Estimates, from a fitted model

Columns: ML-estimated band gap [electron volts]; ML-estimated polycrystalline bulk modulus [GPa]; ML-estimated melting temperature [K]
FeCu0.96K0.04Se2: 0.22, 44.3, 1100
CsCa3Ta3FeO12: 2.48, 123, 1800
Ti6CdHg4S6Br4N6: 1.66, 52, 1100
LiMnGaO4: 2.12, 129, 1500
Li2NiSn1.2Ge1.8S8: 1.87, 37.3, 1000
Zr2FeO5: 2.33, 158, 2100
Rb2Ba3C3O9F2: 6.02, 48.1, 1300
BaSrO2: 4.64, 82, 2300
CsInTe0.6Se1.4: 2.36, 17.3, 1000
LaPr3ErP3S15: 2.83, 48.9, 1400
Cu0.8536Na0.0264Ag0.1AlTe2: 2.13, 51, 1200
Pr2FeTiO6: 0.85, 156, 2000
Ca6Dy2Er8Si2O25: 5.92, 138, 2200
BaNdCuS3: 2.23, 56, 1600
K2OsBr5.7I0.3: 1.66, 14.2, 700
Cs0.747Fe1.72Cu0.083Se2: 0.60, 20.6, 1100